1. amorphous titanium niobium oxynitride (Ti₀.₅₅Nb₀.₄₅O₁.₆₁₈N₀.₄₀₅): ML-r2SCAN (remark: a learned potential made the glass) low-frequency dielectric constant 31.9
2. amorphous Ge23Se53Te24: ML-r2SCAN (remark: a learned potential made the glass) low-frequency dielectric constant 11.5
3. amorphous S₀.₄₉Ga₀.₂₇Ge₀.₂₄: ML-r2SCAN (remark: a learned potential made the glass) low-frequency dielectric constant 14.5
4. amorphous Al47Ta30Pb23 oxide: ML-r2SCAN (remark: a learned potential made the glass) low-frequency dielectric constant 14.2
5. amorphous La85Nb15 oxide: ML-r2SCAN (remark: a learned potential made the glass) low-frequency dielectric constant 26.2
6. amorphous Zr17Se41Te42: ML-r2SCAN (remark: a learned potential made the glass) low-frequency dielectric constant 23.2
7. amorphous hafnium silicon tantalum oxynitride (Hf₀.₄₁Si₀.₃₅Ta₀.₂₄O₀.₈₈₉N₀.₈₂₁): ML-r2SCAN (remark: a learned potential made the glass) low-frequency dielectric constant 17.2
8. amorphous Ta₀.₄₂W₀.₃Nb₀.₂₈O₂.₆₅: ML-r2SCAN (remark: a learned potential made the glass) low-frequency dielectric constant 16.7
9. amorphous La64Y24B12 oxide: ML-r2SCAN (remark: a learned potential made the glass) low-frequency dielectric constant 22.7
10. amorphous In₀.₇₉Sn₀.₀₉Nb₀.₀₈Hf₀.₀₄Ox: ML-r2SCAN (remark: a learned potential made the glass) low-frequency dielectric constant 17.4
11. amorphous hafnium zirconium titanium oxynitride (Hf₀.₈₃Zr₀.₀₉Ti₀.₀₈O₁.₀₆₃N₀.₆₂₄): ML-r2SCAN (remark: a learned potential made the glass) low-frequency dielectric constant 24.8
12. amorphous P₀.₇₁Al₀.₁₈Si₀.₁₁O₂.₂₇: ML-r2SCAN (remark: a learned potential made the glass) low-frequency dielectric constant 4.47
13. amorphous Al₀.₇₅Nb₀.₁₃Sn₀.₁₂O₁.₆₉: ML-r2SCAN (remark: a learned potential made the glass) low-frequency dielectric constant 11.2
14. amorphous S₀.₄Ge₀.₃₆Te₀.₂₄: ML-r2SCAN (remark: a learned potential made the glass) low-frequency dielectric constant 12.6
15. amorphous Hf64Al30Ta6 oxide: ML-r2SCAN (remark: a learned potential made the glass) low-frequency dielectric constant 16.3
16. amorphous P51N49 oxynitride with 33% N: ML-r2SCAN (remark: a learned potential made the glass) low-frequency dielectric constant 6.75
17. amorphous aluminum hafnium oxynitride (Al₀.₈₅Hf₀.₁₅O₁.₃₇₂N₀.₁₃₆): ML-r2SCAN (remark: a learned potential made the glass) low-frequency dielectric constant 10.4
18. amorphous Ga₀.₄₉Zn₀.₂₃Ti₀.₁₇Zr₀.₁₁O₁.₅₂: ML-r2SCAN (remark: a learned potential made the glass) low-frequency dielectric constant 15.4
19. amorphous silicon strontium oxynitride (Si₀.₅₆Sr₀.₄₄O₀.₄₈N₀.₇₂): ML-r2SCAN (remark: a learned potential made the glass) low-frequency dielectric constant 11.4
20. amorphous Ta₀.₆₇Hf₀.₂₄Al₀.₀₉O₂.₂₉: ML-r2SCAN (remark: a learned potential made the glass) low-frequency dielectric constant 17.0
21. amorphous hafnium aluminum oxynitride (Hf₀.₆₄Al₀.₃₆O₀.₆₉₃N₀.₇₅₁): ML-r2SCAN (remark: a learned potential made the glass) low-frequency dielectric constant 19.6
22. amorphous silicon boron aluminum oxynitride (Si₀.₈₄B₀.₁Al₀.₀₆O₀.₆₉₅N₀.₈₁₆): ML-r2SCAN (remark: a learned potential made the glass) low-frequency dielectric constant 6.32
23. amorphous silicon magnesium strontium oxynitride (Si₀.₅₆Mg₀.₃₃Sr₀.₁₁O₀.₇₈N₀.₅₂): ML-r2SCAN (remark: a learned potential made the glass) low-frequency dielectric constant 9.1
24. amorphous Mo76Ge21La3 oxide: ML-r2SCAN (remark: a learned potential made the glass) low-frequency dielectric constant 10.9
25. amorphous S₀.₅₈Te₀.₃₃Nb₀.₀₉: ML-r2SCAN (remark: a learned potential made the glass) low-frequency dielectric constant 18.1
26. amorphous Zr₀.₈₁Mg₀.₁₉Ox: ML-r2SCAN (remark: a learned potential made the glass) low-frequency dielectric constant 22.3
27. amorphous Ag60Si28Zn12 oxide: ML-r2SCAN (remark: a learned potential made the glass) low-frequency dielectric constant 11.9
28. amorphous S₀.₆₄Te₀.₁₉La₀.₁₇: ML-r2SCAN (remark: a learned potential made the glass) low-frequency dielectric constant 18.3
29. amorphous hafnium boron aluminum oxynitride (Hf₀.₄₈B₀.₃₉Al₀.₁₃O₁.₃₇₆N₀.₂₄₃): ML-r2SCAN (remark: a learned potential made the glass) low-frequency dielectric constant 12.6
30. amorphous Nb78Sc22 oxynitride with 17% N: ML-r2SCAN (remark: a learned potential made the glass) low-frequency dielectric constant 26.7
31. amorphous Al53Hf32Sc15 oxide: ML-r2SCAN (remark: a learned potential made the glass) low-frequency dielectric constant 13.6
32. amorphous Zn₀.₆₃W₀.₂₆In₀.₁₁O₁.₅₇: ML-r2SCAN (remark: a learned potential made the glass) low-frequency dielectric constant 13.6